Rough figures, taken from calculations and perturbed at random

[approximate HSE06] monoclinic hafnium oxide, H_i-N_O complex (remark: the host may rearrange around N_O–H_i(+5); N_O–H_i(+5) may not be converged): complex binding energy for (N_O–H_i)^{5+} from N_O^{4+} + H_i^{1+} (positive means attraction) = -0.47 eV